HfI2Br2 (C2/c) | ML-r²SCAN+rVV10 | hole mass 1.7 m0
KCoPdO4 (Imma) | ML-r²SCAN+U | hole mass 5 m0